Machine-learning estimates for possibly hypothetical materials

According to ML-r2SCAN meta-GGA, SiO2/HfO2 (amorphous, oxide dipole layer with V/Ga = 75/25) (remark: a learned potential made the glass; this method failed a lab check; the HfO2 is largely crystalline) has a threshold voltage shift of -0.105 V.
At the ML-r2SCAN meta-GGA level, SiO2/HfO2 (amorphous, oxide dipole layer with Ti/Rb = 75/25) (remark: a learned potential made the glass; this method failed a lab check; the HfO2 is largely crystalline) shows a threshold voltage shift of -0.692 V.
According to ML-r2SCAN meta-GGA, a-SiO2/a-HfO2 (oxide layer: 50% Ba + 50% Ti, 3.6×10¹⁴ cations/cm²) (remark: a learned potential made the glass; this method failed a lab check; the HfO2 is largely crystalline) has a threshold voltage shift of -0.776 V.
According to ML-r2SCAN meta-GGA, a-SiO2/a-HfO2 (oxide layer: 50% Ca + 50% Ho, 10.9×10¹⁴ cations/cm²) (remark: a learned potential made the glass; this method failed a lab check; the HfO2 is largely crystalline) has a threshold voltage shift of -0.639 V.
At the ML-r2SCAN meta-GGA level, SiO2/HfO2 (amorphous, oxide dipole layer with Ag/Na = 75/25) (remark: a learned potential made the glass; this method failed a lab check; the HfO2 is largely crystalline) shows a threshold voltage shift of -1.137 V.
According to ML-r2SCAN meta-GGA, SiO2/HfO2 (amorphous, oxide dipole layer with Ag/Ti = 75/25) (remark: a learned potential made the glass; this method failed a lab check; the HfO2 is largely crystalline) has a threshold voltage shift of -0.859 V.
At the ML-r2SCAN meta-GGA level, SiO2/HfO2 (amorphous, oxide dipole layer with V/Mo = 75/25) (remark: a learned potential made the glass; this method failed a lab check; the HfO2 is largely crystalline) shows a threshold voltage shift of -0.239 V.
According to ML-r2SCAN meta-GGA, SiO2/HfO2 (amorphous, oxide dipole layer with Al/Ti = 50/50) (remark: a learned potential made the glass; this method failed a lab check; the HfO2 is largely crystalline) has a threshold voltage shift of 0.081 V.
At the ML-r2SCAN meta-GGA level, SiO2/HfO2 (amorphous, oxide dipole layer with In/Y = 75/25) (remark: a learned potential made the glass; this method failed a lab check; the HfO2 is largely crystalline) shows a threshold voltage shift of -0.210 V.
According to ML-r2SCAN meta-GGA, SiO2/HfO2 (amorphous, oxide dipole layer with Ba/Sr = 50/50) (remark: a learned potential made the glass; this method failed a lab check; the HfO2 is largely crystalline) has a threshold voltage shift of -1.289 V.
At the ML-r2SCAN meta-GGA level, SiO2/HfO2 (amorphous, oxide dipole layer with Cs/Th = 75/25) (remark: a learned potential made the glass; this method failed a lab check; the HfO2 is largely crystalline) shows a threshold voltage shift of -1.699 V.
According to ML-r2SCAN meta-GGA, SiO2/HfO2 (amorphous, oxide dipole layer with Sr/Al = 75/25) (remark: a learned potential made the glass; this method failed a lab check; the HfO2 is largely crystalline) has a threshold voltage shift of -0.889 V.
According to ML-r2SCAN meta-GGA, SiO2/HfO2 (amorphous, oxide dipole layer with Gd/Ho = 50/50) (remark: a learned potential made the glass; this method failed a lab check; the HfO2 is largely crystalline) has a threshold voltage shift of -0.389 V.
At the ML-r2SCAN meta-GGA level, amorphous SiO2/HfO2 with an oxide layer of 75% Ho and 25% Te (remark: a learned potential made the glass; this method failed a lab check; the HfO2 is largely crystalline) shows a threshold voltage shift of -0.391 V.
At the ML-r2SCAN meta-GGA level, SiO2/HfO2 (amorphous, oxide dipole layer with Bi/La = 75/25) (remark: a learned potential made the glass; this method failed a lab check; the HfO2 is largely crystalline) shows a threshold voltage shift of -0.712 V.
At the ML-r2SCAN meta-GGA level, SiO2/HfO2 (amorphous, oxide dipole layer with Ga/Ge = 50/50) (remark: a learned potential made the glass; this method failed a lab check; the HfO2 is largely crystalline) shows a threshold voltage shift of 0.069 V.
According to ML-r2SCAN meta-GGA, SiO2/HfO2 (amorphous, oxide dipole layer with Pm/Y = 50/50) (remark: a learned potential made the glass; this method failed a lab check; the HfO2 is largely crystalline) has a threshold voltage shift of -0.484 V.
According to ML-r2SCAN meta-GGA, an amorphous SiO2/HfO2 stack with a layer of scandium oxide at a cation areal density of 3.6×10¹⁴ cm⁻² (remark: a learned potential made the glass; this method failed a lab check; the HfO2 is largely crystalline) has a threshold voltage shift of -0.118 V.
At the ML-r2SCAN meta-GGA level, SiO2/HfO2 (amorphous, oxide dipole layer with Sr/Sc = 75/25) (remark: a learned potential made the glass; this method failed a lab check; the HfO2 is largely crystalline) shows a threshold voltage shift of -0.958 V.
At the ML-r2SCAN meta-GGA level, an amorphous SiO2/HfO2 stack with a layer of tantalum oxide at a cation areal density of 10.9×10¹⁴ cm⁻² (remark: a learned potential made the glass; this method failed a lab check; the HfO2 is largely crystalline) shows a threshold voltage shift of -0.220 V.
According to ML-r2SCAN meta-GGA, SiO2/HfO2 (amorphous, oxide dipole layer with Ba/Th = 50/50) (remark: a learned potential made the glass; this method failed a lab check; the HfO2 is largely crystalline) has a threshold voltage shift of -0.938 V.
According to ML-r2SCAN meta-GGA, SiO2/HfO2 (amorphous, oxide dipole layer with Gd/Rb = 75/25) (remark: a learned potential made the glass; this method failed a lab check; the HfO2 is largely crystalline) has a threshold voltage shift of -0.857 V.
At the ML-r2SCAN meta-GGA level, SiO2/HfO2 (amorphous, oxide dipole layer with Bi/Nd = 50/50) (remark: a learned potential made the glass; this method failed a lab check; the HfO2 is largely crystalline) shows a threshold voltage shift of -0.670 V.
At the ML-r2SCAN meta-GGA level, SiO2/HfO2 (amorphous, oxide dipole layer with B/Lu = 75/25) (remark: a learned potential made the glass; this method failed a lab check; the HfO2 is largely crystalline) shows a threshold voltage shift of -0.185 V.
At the ML-r2SCAN meta-GGA level, amorphous SiO2/HfO2 with an oxide layer of 75% In and 25% Nd (remark: a learned potential made the glass; this method failed a lab check; the HfO2 is largely crystalline) shows a threshold voltage shift of -0.275 V.
At the ML-r2SCAN meta-GGA level, amorphous SiO2/HfO2 with an oxide layer of 75% Yb and 25% Zr (remark: a learned potential made the glass; this method failed a lab check; the HfO2 is largely crystalline) shows a threshold voltage shift of -0.199 V.
At the ML-r2SCAN meta-GGA level, SiO2/HfO2 (amorphous, oxide dipole layer with Ba/Mo = 75/25) (remark: a learned potential made the glass; this method failed a lab check; the HfO2 is largely crystalline) shows a threshold voltage shift of -1.148 V.
At the ML-r2SCAN meta-GGA level, an amorphous SiO2/HfO2 stack with a layer of thulium oxide at a cation areal density of 10.9×10¹⁴ cm⁻² (remark: a learned potential made the glass; this method failed a lab check; the HfO2 is largely crystalline) shows a threshold voltage shift of -0.244 V.
According to ML-r2SCAN meta-GGA, a-SiO2/a-HfO2 (oxide layer: 50% Li + 50% P, 3.6×10¹⁴ cations/cm²) (remark: a learned potential made the glass; this method failed a lab check; the HfO2 is largely crystalline) has a threshold voltage shift of -0.735 V.
At the ML-r2SCAN meta-GGA level, SiO2/HfO2 (amorphous, oxide dipole layer with Lu/P = 50/50) (remark: a learned potential made the glass; this method failed a lab check; the HfO2 is largely crystalline) shows a threshold voltage shift of -0.267 V.
According to ML-r2SCAN meta-GGA, SiO2/HfO2 (amorphous, oxide dipole layer with Ho/Ta = 75/25) (remark: a learned potential made the glass; this method failed a lab check; the HfO2 is largely crystalline) has a threshold voltage shift of -0.235 V.
According to ML-r2SCAN meta-GGA, SiO2/HfO2 (amorphous, oxide dipole layer with Ca/Yb = 50/50) (remark: a learned potential made the glass; this method failed a lab check; the HfO2 is largely crystalline) has a threshold voltage shift of -0.602 V.